# Estimates from a network trained on simulations for materials that may not exist (not first-principles results)

Calculations on TlSr₂MoBr₆ (R3) with ML-r2SCAN+rVV10 shifted to the HSE06 gap yield a refractive index nc at 589 nm of 1.97.

Calculations on K₃Tl₂InCl₁₂ (I4₁/amd) with ML-r2SCAN+rVV10 shifted to the HSE06 gap yield a refractive index nc at 589 nm of 1.82.

With ML-r2SCAN+rVV10 shifted to the HSE06 gap, we obtain for GeI2F (R3m) a refractive index nc at 589 nm of 2.31.

With ML-r2SCAN shifted to the HSE06 gap, we obtain for FrScP2O7 (P21/c) a refractive index nc at 589 nm of 1.65.

With ML-r2SCAN+rVV10 shifted to the HSE06 gap, we obtain for Rb₂TcOCl₅ (I4mm) a refractive index nc at 589 nm of 1.93.

With ML-r2SCAN+U shifted to the HSE06 gap, we obtain for YCr₂SbO₈ (P2₁) a refractive index nc at 589 nm of 2.51.

With ML-r2SCAN+rVV10 shifted to the HSE06 gap, we obtain for La2GeAt2 (P-3m1) a refractive index nc at 589 nm of 3.19.

Calculations on NiAu₂(SO₄)₄ (Fdd2) with ML-r2SCAN shifted to the HSE06 gap yield a refractive index nc at 589 nm of 1.88.

With ML-r2SCAN shifted to the HSE06 gap, we obtain for Be₃P₂S₈ (P-3m1) a refractive index nc at 589 nm of 2.32.

With ML-r2SCAN shifted to the HSE06 gap, we obtain for ReGaV₃Se₈ (P-1) a refractive index nc at 589 nm of 3.52.

Calculations on Cr₂Se₂BrCl (Pmm2) with ML-r2SCAN+rVV10 shifted to the HSE06 gap yield a refractive index nc at 589 nm of 2.53.

With ML-r2SCAN+U shifted to the HSE06 gap, we obtain for NiTi₂O₅ (Cmcm) a refractive index nc at 589 nm of 2.28.

With ML-r2SCAN+rVV10 shifted to the HSE06 gap, we obtain for KGdAg2As2S8 (P2/c) a refractive index nc at 589 nm of 2.60.

With ML-r2SCAN shifted to the HSE06 gap, we obtain for Ca₃CdO₄ (Imm2) a refractive index nc at 589 nm of 1.86.

With ML-r2SCAN shifted to the HSE06 gap, we obtain for HoAgS₂ (P2/m) a refractive index nc at 589 nm of 2.69.

Calculations on Rb2NaGa3Cl12 (R-3m) with ML-r2SCAN shifted to the HSE06 gap yield a refractive index nc at 589 nm of 1.68.